crystal; method; remark; elastic modulus (E) [GPa]
amorphous (SnO2)0.895(Ga2O3)0.105; ML-r2SCAN+rVV10; a learned potential made the glass; 130
amorphous Al52Hf48 oxide; ML-r2SCAN+rVV10; a learned potential made the glass; 156
amorphous (Sc2O3)0.329(HfO2)0.571(Y2O3)0.1; ML-r2SCAN+rVV10; a learned potential made the glass; 139
amorphous Ge23As42Se35; ML-r2SCAN+rVV10; a learned potential made the glass; 25